BaYLiSeS2 (No. 63) by ML-DFT-r2SCAN -> highest polar LO phonon frequency 423 cm-1
RuS2 (No. 1) by ML-DFT-r2SCAN -> h⁺ polaron eff. mass 1.5 m_e
C16H11MnN4O3 (No. 2) by ML-r2SCAN+rVV10 -> estimated volume deformation potential of the minimum direct band gap 0.6 eV
Tl2Hg2PdCl8 (No. 12) by ML-r2SCAN+rVV10 -> estimated volume deformation potential of the minimum direct band gap 1.4 eV